Estimated by a model fitted to DFT

surrogate HSE run on cubic Y2O3 (space group Ia-3, no. 206), Nb–vacancy defect pair (Nb(Y)–v(O)) (remark: shallow levels aren't counted) finished: double acceptor level (-/2-) below Ec = 0.13 eV
ML-estimated HSE run on theta-Al2O3, vacancy–Cu defect pair (v(O)–Cu(i)) (remark: shallow levels aren't counted) finished: transition level (3+/+) below Ec = 4.15 eV